Machine-learning estimates, not calculations

With estimated r2SCAN+rVV10, we obtain for the V3Sb(111) [Pm-3n]/PtAl(111) [P213] interface a work of separation (WoS) of 4.39 J m-2.
Calculations on the Ba3SnO(100) [Pm-3m]/Ag2O3(010) [Fdd2] interface with estimated r2SCAN+rVV10 (remark: this method failed a lab check: work of separation) yield a work of separation (WoS) of 4.82 J m-2.
With estimated r2SCAN+rVV10, we obtain for the LaRh(010) [Cmcm]/Ga2AsP(112) [P-4m2] [zincblende (110)] interface (remark: this method failed a lab check: work of separation) a work of separation (WoS) of 1.45 J m-2.
With estimated r2SCAN+rVV10, we obtain for the Al(111) [Fm-3m]/Yb(111) [Fm-3m] interface a work of separation (WoS) of 2 J m-2.
Calculations on the CdCl2(0001) [R-3m]/CaO(100) [Fm-3m] interface with estimated r2SCAN+rVV10 yield a work of separation (WoS) of 0.33 J m-2.
With estimated r2SCAN+rVV10, we obtain for the Ti5Se4(100) [I4/m]/TbMg(111) [Pm-3m] interface a work of separation (WoS) of 1.71 J m-2.
With estimated r2SCAN+rVV10, we obtain for the Sr(001)/tetragonal zirconia-structured ZrO2(101) interface (remark: this method failed a lab check: a work of adhesion's change between two substrates) an interfacial cleavage energy of 0.84 J m-2.
With estimated r2SCAN+rVV10, we obtain for the Fe(110) [Im-3m]/Ga2Te5(100) [I4/m] interface (remark: this method failed a lab check: work of separation) a work of separation (WoS) of 1.75 J m-2.